# Neural-network predictions for possibly hypothetical materials

Al2CaCl8 (space group P1) by ML-HSE06 => predicted band gap 6.8 eV
CdLuO6Tc (space group P-31c) by ML-r2SCAN+U => predicted band gap 1.3 eV